Learned estimates of DFT results (not calculations):

At the ML-r2SCAN with HSE06 band edges level, the SiGe (001)/TaNi<sub>2</sub>Ga interface (remark: this method failed a lab check) shows a φ<sub>Bn</sub> of 0.63 eV.

According to ML-r2SCAN with HSE06 band edges, LaPb3 on α-Ga2O3(0001) (remark: this method failed a lab check) has a φ<sub>Bn</sub> of 0.52 eV.

At the ML-r2SCAN with HSE06 band edges level, the InAs (001)/RhIn interface (remark: this method failed a lab check) shows a φ<sub>Bn</sub> of -0.35 eV.

At the ML-r2SCAN with HSE06 band edges level, ScIn3 on 4H-SiC(000-1) (remark: this method failed a lab check) shows a φ<sub>Bn</sub> of 1.68 eV.

According to ML-r2SCAN with HSE06 band edges, TiCr2 on InAlAs2(110) (remark: this method failed a lab check) has a φ<sub>Bn</sub> of 0.41 eV.

According to ML-r2SCAN with HSE06 band edges, the β-Ga<sub>2</sub>O<sub>3</sub> (100)/WNi<sub>4</sub> interface (remark: this method failed a lab check) has a φ<sub>Bn</sub> of 0.47 eV.

At the ML-r2SCAN with HSE06 band edges level, Ti3Ga on ZnS(110) (remark: this method failed a lab check) shows a φ<sub>Bn</sub> of 0.99 eV.

According to ML-r2SCAN with HSE06 band edges, Mg2La on Ge(111) (remark: this method failed a lab check) has a φ<sub>Bn</sub> of 0.45 eV.

At the ML-r2SCAN with HSE06 band edges level, Sc3RuC4 on 3C-SiC(001) (remark: this method failed a lab check) shows a φ<sub>Bn</sub> of 0.22 eV.

At the ML-r2SCAN with HSE06 band edges level, the Cd<sub>2</sub>SeTe (001)/La<sub>2</sub>Sn<sub>5</sub> interface (remark: this method failed a lab check) shows a φ<sub>Bn</sub> of -0.35 eV.

At the ML-r2SCAN with HSE06 band edges level, the GaAs (001)/Co<sub>2</sub>B interface (remark: this method failed a lab check) shows a φ<sub>Bn</sub> of 0.66 eV.

According to ML-r2SCAN with HSE06 band edges, the c-BN (110)/ZrAl<sub>3</sub> interface (remark: this method failed a lab check) has a φ<sub>Bn</sub> of 2.66 eV.

At the ML-r2SCAN with HSE06 band edges level, the AlN (10-10)/NbSi<sub>2</sub> interface (remark: this method failed a lab check) shows a φ<sub>Bn</sub> of 2.32 eV.

According to ML-r2SCAN with HSE06 band edges, the SiGe (001)/TaAl<sub>3</sub> interface (remark: this method failed a lab check) has a φ<sub>Bn</sub> of 0.55 eV.

According to ML-r2SCAN with HSE06 band edges, the β-Ga<sub>2</sub>O<sub>3</sub> (001)/Hf<sub>5</sub>Ga<sub>3</sub> interface (remark: this method failed a lab check) has a φ<sub>Bn</sub> of -0.07 eV.

According to ML-r2SCAN with HSE06 band edges, the AlGaSb<sub>2</sub> (110)/Ni<sub>4</sub>B<sub>3</sub> interface (remark: this method failed a lab check) has a φ<sub>Bn</sub> of 0.34 eV.

According to ML-r2SCAN with HSE06 band edges, Rh2Si on 4H-SiC(000-1) (remark: this method failed a lab check) has a φ<sub>Bn</sub> of 1.16 eV.

At the ML-r2SCAN with HSE06 band edges level, the CdS (0001)/MgB<sub>2</sub> interface (remark: this method failed a lab check) shows a φ<sub>Bn</sub> of -0.21 eV.

According to ML-r2SCAN with HSE06 band edges, the ZnS (001)/Nb<sub>4</sub>N<sub>5</sub> interface (remark: this method failed a lab check) has a φ<sub>Bn</sub> of 1.26 eV.

At the ML-r2SCAN with HSE06 band edges level, the Ga<sub>2</sub>AsSb (110)/Mo<sub>2</sub>N interface (remark: this method failed a lab check) shows a φ<sub>Bn</sub> of 0.08 eV.

At the ML-r2SCAN with HSE06 band edges level, the ZnO (000-1)/Tb interface (remark: this method failed a lab check; 4f levels left out) shows a φ<sub>Bn</sub> of -0.10 eV.

According to ML-r2SCAN with HSE06 band edges, the GaN (0001)/LaPt<sub>2</sub> interface (remark: this method failed a lab check) has a φ<sub>Bn</sub> of 1.08 eV.

According to ML-r2SCAN with HSE06 band edges, AuCu on N-terminated diamond(001) (remark: this method failed a lab check) has a φ<sub>Bn</sub> of 3.27 eV.

At the ML-r2SCAN with HSE06 band edges level, the InGaAs<sub>2</sub> (001)/YIn interface (remark: this method failed a lab check) shows a φ<sub>Bn</sub> of -0.39 eV.